# Approximate values from a learned model for known or invented materials (not calculations)

Task: estimate the ML-DFT (r2SCAN) result for largely disordered Al3Lu on amorphous HfO2 (remark: a learned potential made the glass; this method failed a lab check).
Answer: effective work function 3.49 eV

Task: estimate the ML-DFT (r2SCAN) result for a-HfO2 with a crystalline Lu3Nb overlayer (remark: a learned potential made the glass; this method failed a lab check).
Answer: effective work function 3.38 eV

Q: What does ML-DFT (r2SCAN) give for a-HfSiO4 with a Mg3Zr overlayer (remark: a learned potential made the glass; this method failed a lab check)?
A: The effective work function is 3.66 eV.

Task: estimate the ML-DFT (r2SCAN) result for a-ZrO2 with a NbSb overlayer, with 2 interfacial O atoms per nm² (remark: a learned potential made the glass; this method failed a lab check).
Answer: effective work function 4.34 eV

Q: What does ML-DFT (r2SCAN) give for a-HfO2 with a crystalline MgMo overlayer, with 2 interfacial O atoms per nm² (remark: a learned potential made the glass; this method failed a lab check)?
A: The effective work function is 3.58 eV.

Task: estimate the ML-DFT (r2SCAN) result for crystalline Pt on amorphous SiO2 (remark: a learned potential made the glass; this method failed a lab check).
Answer: effective work function 5.38 eV

Task: estimate the ML-DFT (r2SCAN) result for Pt3Ru on amorphous Al2O3 (remark: a learned potential made the glass; this method failed a lab check).
Answer: effective work function 5.22 eV

Q: What does ML-DFT (r2SCAN) give for a-ZrO2 with a crystalline TaZrC2 overlayer (remark: a learned potential made the glass; this method failed a lab check)?
A: The effective work function is 3.87 eV.